Machine-learning estimates, not calculations

When ScAl₃(111) deposited on Ga₄GeO₈(201̄) is calculated with estimated r²SCAN+rVV10 (remark: this method failed a lab check: work of separation), the work of separation W_sep is 1.1 J/m^2. When cubic ZnS(110) deposited on ZnGeP₂(110) is calculated with estimated r²SCAN+rVV10, the work of separation W_sep is 1.5 J/m^2.